crystal & space group & functional & remark & result \\
\hline
monoclinic Sr$_3$MgZn$_2$Te$_3$O$_3$ & No. 8 & ML-DFT-r2SCAN & - & m$_h$* 0.61 m0 \\
monoclinic CsMg$_4$B$_3$N$_6$ & No. 12 & ML-HSE06 with spin-orbit coupling & - & estimated electronic band gap 3.62 eV \\
thorium mononitride (110) on NaInS$_2$(10-14) & - & ML-r²SCAN+rVV10 with HSE06 band edges & this method failed a lab check & Schottky barrier height for electrons 0.09 eV \\
NbRh3 on α-Ga2O3(11-20) & - & ML-r²SCAN with HSE06 band edges & this method failed a lab check & Schottky barrier height for electrons 0.89 eV \\